Estimates, from a fitted model

For each compound: ML-estimated static dielectric constant ε(0); ML-estimated bandgap [eV]; ML-estimated bulk modulus [GPa]; ML-estimated Debye θ [K]
CrTbBa2O5: 17, 2.4, 110, 371
AlSrO3: 17, 3.4, 160, 563
Sr2BeGe2O7: 9, 5.4, 100, 446
SnCu2Fe4O9: 18, 1.1, 170, 479
SrTi2Fe2CO10: 27, 2.1, 130, 482
PrGdO3: 26, 5.2, 140, 388
YbGdO3: 21, 4.3, 150, 388
NiF1.8O0.2: 5.4, 5.5, 120, 479
BiAsTeSe2: 140, 0.34, 45, 183
CaW0.94Mo0.06S4: 12, 2.1, 41, 225
FeTmTe3: 21, 0.18, 41, 180
BCuSe3: 10, 1.6, 38, 230
ScCsO2: 15, 4.9, 68, 308
Sm2Be2O5: 21, 5.7, 160, 512
Cr2RbKO7: 6.5, 2.3, 21, 234
Si3Al2O9: 4.8, 7.7, 56, 575
Ge6Cl10O7: 4.8, 5.2, 13, 192
Ba0.5Ca1.5YbNbCe0.018O6.04 (Fm-3m): 31, 3.9, 140, 463
GdI3Cl6: 5.6, 2.4, 12, 123
Sr5Ta3.36Nb0.64O15: 34, 4.2, 130, 394